monoclinic Ca2VO7As [Cm, monoclinic] / ML-r²SCAN / hole mass 6.0 m_e
bilayer PTeO4(OH) / ML-r2SCAN+rVV10 (remark: this method failed a lab check) / work of separation 0.359 J/m²
Sr2AgTaO6 [P21/m], (12-1) surface / ML-r²SCAN / ionization potential 6.22 eV
Fm-3m BaF2(111) on I-42m Cu2CdGeTe4(001) / ML-r2SCAN+rVV10 (remark: this method failed a lab check) / work of separation 0.34 J/m²
cubic Mn23Sm6 [Fm-3m, cubic], paired Sm-on-Mn and Mn-on-Sm antisites, charge: 0 / ML-r²SCAN / energy to exchange two nearby atoms 1.56 eV
triclinic Fr6ReTeMoSe9 [P1, triclinic] / ML-r2SCAN+rVV10 / bulk modulus 13.4 GPa
amorphous Si31.4Ca11.6O22.2N34.8 / ML-r2SCAN with HSE06's shift (remark: a learned potential made the glass; this method failed a lab check) / estimated Tauc gap 4.88 eV
monoclinic CaNa2O2 [P21/c, monoclinic] / ML-r2SCAN+rVV10 / bulk modulus 58 GPa
Hf3Cr2Mn7 [R-3m], (21-31) surface / ML-GGA-PBEsol / surface energy 3.10 J/m²
Zr3CN [Fddd], (012) surface / ML-r²SCAN / surface energy 2.08 J/m²
TiAlN2(001) (P4/mmm) [rock salt (100)]/HgF2(110) (Fm-3m) interface / ML-r2SCAN+rVV10 with HSE06 band edges (remark: this method failed a lab check) / electron barrier -0.10 eV
monoclinic Ta2Ag3K6SbTe12 [C2/c, monoclinic], neutral Ag vacancy (VAg), Ag-rich limit / ML-r2SCAN+rVV10 / defect formation energy 1.02 eV
orthorhombic Ag2BO3H [Pnma, orthorhombic] / ML-r²SCAN (remark: without LO-TO splitting) / top optical phonon 2984 cm⁻¹
monoclinic Sn2Rb3Cs3GeO9 [P21/m, monoclinic] / ML-r²SCAN (remark: without LO-TO splitting) / top optical phonon 766 cm⁻¹
cubic cadmium telluride (CdTe) [F-43m, cubic], O-on-Te substitution (OTe) / ML-r2SCAN with HSE06 band edges (remark: further charges may be stable) / transition level above valence band (+1/0) 0.01 eV
hexagonal AlMgTa2B8 [P6/mmm, hexagonal] / ML-r²SCAN / energy of formation -0.43 eV per atom